Rb2Mn(OH)6 in P21/c, no. 14 by ML-r²SCAN+U and HSE06 => εs 8